- Cs4 O5 Pu1 in I4, #79: ML-r2SCAN+U V/N 24 Å^3/atom
- C3 Cs4 Na3 Sb1 Sr1 in C2/m, #12: ML-HSE06+D3 V/N 36 Å^3/atom
- Al5 Ga4 Sb9 in I-4m2, #119: ML-r2SCAN+rVV10 V/N 29 Å^3/atom
- B1 Nd1 Ni4 in Imma, #74: ML-r2SCAN meta-GGA V/N 13 Å^3/atom